A fitted model's guesses for materials that may not exist

1. monolayer TiS3 on Ni(110): ML-r²SCAN+rVV10 with HSE06 band edges (remark: this method failed a lab check) ΦBn 0.2 eV
2. cubic BeS(110) on hexagonal Ru(0001): ML-r²SCAN+rVV10 (remark: this method failed a lab check) separation work 1.8 J m-2
3. Li3Na4SbSe5 [P1, triclinic]: ML-DFT-r2SCAN ΔEf -1.2 eV atom⁻¹
4. Sn2BeMgAs4 [I-4, tetragonal], point defect Al(Sn): ML-r²SCAN+rVV10 with HSE06 band edges (remark: further charges may be stable) (0/1-) thermodynamic transition level above the valence band edge 0.0 eV
5. tetragonal Ba4Sb2O(001) contacted by cubic ScPt3(100): ML-r²SCAN+rVV10 with HSE06 band edges (remark: this method failed a lab check) ΦBn 0.2 eV
6. junction between In0.1875Ga0.8125As0.6875P0.3125 and GaAs grown on GaAs(001): ML-HSE06 + SOC (remark: this method failed a lab check) conduction band offset Ec(second layer) − Ec(first layer) 0.0 eV
7. Pd, isolated Al impurity: ML-DFT-r2SCAN ΔH_sol (elemental solute reference) -2.7 eV
8. Au2O(SeO3)2 [Pba2], N on O's site: ML-r²SCAN+rVV10 with HSE06 band edges (remark: further charges may be stable) (0/1-) thermodynamic transition level above the valence band edge 2.1 eV
9. amorphous SiO2-Y2O3 (molar ratio 93.6:6.4): ML-DFT-r2SCAN (remark: a learned potential made the glass) predicted gap with tail states 5.0 eV
10. GaAs(001)/TiSb2 interface: ML-r²SCAN with HSE06 band edges (remark: this method failed a lab check) ΦBn 0.6 eV
11. body-centered cubic Pt, isolated Rh impurity: ML-DFT-r2SCAN ΔH_sol (elemental solute reference) -0.2 eV
12. P-4m2 Si3Ge(110) [diamond structure (100)] on P-3m1 MgAl2C2(0001): ML-r²SCAN+rVV10 with HSE06 band edges valence band offset Ev(film) − Ev(substrate) 0.5 eV